Q: What does ML-r2SCAN+rVV10 give for amorphous Hf83Nb17 oxide (remark: a learned potential made the glass)?
A: The modulus of elasticity in tension is 139 GPa.

Task: estimate the ML-r2SCAN+rVV10 result for 52.3Al$_2$O$_3$–31.2Nb$_2$O$_5$–16.5TiO$_2$ glass (mol%) (remark: a learned potential made the glass).
Answer: modulus of elasticity in tension 121 GPa

Q: What does ML-r2SCAN+rVV10 give for amorphous Ti62Hf25Al13 oxide (remark: a learned potential made the glass)?
A: The modulus of elasticity in tension is 135 GPa.

Task: estimate the ML-r2SCAN+rVV10 result for 75.3SiO$_2$–11.2Na$_2$O–6.5P$_2$O$_5$–7.1BaO glass (mol%) (remark: a learned potential made the glass).
Answer: modulus of elasticity in tension 50.4 GPa

Q: What does ML-r²SCAN give for glassy Hf$_{61}$Zr$_{25}$Fe$_{14}$ (remark: a learned potential made the glass; the modulus is about 15% above a fully relaxed glass's)?
A: The modulus of elasticity in tension is 78 GPa.

Q: What does ML-r²SCAN give for Mo$_{55}$Si$_{45}$ glass (remark: a learned potential made the glass; the modulus is about 15% above a fully relaxed glass's)?
A: The modulus of elasticity in tension is 204 GPa.

Task: estimate the ML-r2SCAN+rVV10 result for 59.7SiO$_2$–29.8ZrO$_2$–10.5P$_2$O$_5$ glass (mol%) (remark: a learned potential made the glass).
Answer: modulus of elasticity in tension 67 GPa

Q: What does ML-r2SCAN+rVV10 give for amorphous La64Zr29Si7 oxynitride with 50% N (remark: a learned potential made the glass)?
A: The modulus of elasticity in tension is 87 GPa.

Task: estimate the ML-r2SCAN+rVV10 result for 68.6ZnO–13.4Ga$_2$O$_3$–15.1WO$_3$–2.9Al$_2$O$_3$ glass (mol%) (remark: a learned potential made the glass).
Answer: modulus of elasticity in tension 83 GPa

Task: estimate the ML-r2SCAN+rVV10 result for 72La$_2$O$_3$–28Sc$_2$O$_3$ glass (mol%) (remark: a learned potential made the glass).
Answer: modulus of elasticity in tension 88 GPa

Q: What does ML-r2SCAN+rVV10 give for amorphous Si54Al46 oxynitride with 44% N (remark: a learned potential made the glass)?
A: The modulus of elasticity in tension is 173 GPa.

Q: What does ML-r2SCAN+rVV10 give for amorphous Si89Ga11 oxide (remark: a learned potential made the glass)?
A: The modulus of elasticity in tension is 66 GPa.

Task: estimate the ML-r2SCAN+rVV10 result for amorphous Si35Zr17Se48 (remark: a learned potential made the glass).
Answer: modulus of elasticity in tension 37.5 GPa

Task: estimate the ML-r²SCAN result for Ti$_{70}$N$_{12}$Zr$_8$Y$_{10}$ glass (remark: a learned potential made the glass; the modulus is about 15% above a fully relaxed glass's).
Answer: modulus of elasticity in tension 95 GPa

Q: What does ML-r²SCAN give for glassy W$_{55}$Ir$_{36}$Si$_9$ (remark: a learned potential made the glass; the modulus is about 15% above a fully relaxed glass's)?
A: The modulus of elasticity in tension is 218 GPa.

Q: What does ML-r2SCAN+rVV10 give for 61.7TiO$_2$–31.9ZrO$_2$–6.4La$_2$O$_3$ glass (mol%) (remark: a learned potential made the glass)?
A: The modulus of elasticity in tension is 121 GPa.

Task: estimate the ML-r2SCAN+rVV10 result for Hf$_{0.53}$Pb$_{0.47}$O$_{0.718}$N$_{0.541}$ glass (remark: a learned potential made the glass).
Answer: modulus of elasticity in tension 81 GPa

Q: What does ML-r2SCAN+rVV10 give for Sb$_{25}$Ge$_{28}$Te$_{39}$Se$_8$ glass (remark: a learned potential made the glass)?
A: The modulus of elasticity in tension is 26.4 GPa.

Q: What does ML-r2SCAN+rVV10 give for amorphous Sn43In26Si23Zr8 oxide (remark: a learned potential made the glass)?
A: The modulus of elasticity in tension is 106 GPa.

Q: What does ML-r2SCAN+rVV10 give for amorphous Ni53Ca38Ti9 oxide (remark: a learned potential made the glass)?
A: The modulus of elasticity in tension is 84 GPa.

Q: What does ML-r2SCAN+rVV10 give for Ge$_{15}$Sb$_{31}$Se$_{34}$Te$_{20}$ glass (remark: a learned potential made the glass)?
A: The modulus of elasticity in tension is 21.3 GPa.

Task: estimate the ML-r2SCAN+rVV10 result for Si$_{0.52}$Ca$_{0.2}$Zr$_{0.16}$B$_{0.12}$O$_{1.099}$N$_{0.427}$ glass (remark: a learned potential made the glass).
Answer: modulus of elasticity in tension 94 GPa

Task: estimate the ML-r2SCAN+rVV10 result for Nb$_{16}$Te$_{84}$ glass (remark: a learned potential made the glass).
Answer: modulus of elasticity in tension 22.0 GPa

Task: estimate the ML-r²SCAN result for glassy W$_{70}$Ga$_{30}$ (remark: a learned potential made the glass; the modulus is about 15% above a fully relaxed glass's).
Answer: modulus of elasticity in tension 185 GPa

Task: estimate the ML-r2SCAN+rVV10 result for 47.4Ta$_2$O$_5$–31.6SiO$_2$–18TiO$_2$–3Ga$_2$O$_3$ glass (mol%) (remark: a learned potential made the glass).
Answer: modulus of elasticity in tension 85 GPa

Task: estimate the ML-r2SCAN+rVV10 result for Si$_{19}$S$_{41}$Te$_{40}$ glass (remark: a learned potential made the glass).
Answer: modulus of elasticity in tension 14.9 GPa

Task: estimate the ML-r2SCAN+rVV10 result for 67.1SiO$_2$–19.8Al$_2$O$_3$–13.2HfO$_2$ glass (mol%) (remark: a learned potential made the glass).
Answer: modulus of elasticity in tension 85 GPa

Task: estimate the ML-r2SCAN+rVV10 result for Sb$_{10}$Te$_{52}$S$_{38}$ glass (remark: a learned potential made the glass).
Answer: modulus of elasticity in tension 18.2 GPa

Task: estimate the ML-r2SCAN+rVV10 result for amorphous Ni38Hf35Ta27 oxide (remark: a learned potential made the glass).
Answer: modulus of elasticity in tension 120 GPa

Q: What does ML-r2SCAN+rVV10 give for Sb$_{12}$P$_{15}$Se$_{73}$ glass (remark: a learned potential made the glass)?
A: The modulus of elasticity in tension is 15.7 GPa.

Task: estimate the ML-r2SCAN+rVV10 result for 78.6In$_2$O$_3$–14.3SnO$_2$–7.1SiO$_2$ glass (mol%) (remark: a learned potential made the glass).
Answer: modulus of elasticity in tension 108 GPa

Q: What does ML-r2SCAN+rVV10 give for glassy Hf$_{87}$C$_{13}$ (ρ = 2.503 g/cm³) (remark: a learned potential made the glass)?
A: The modulus of elasticity in tension is 114 GPa.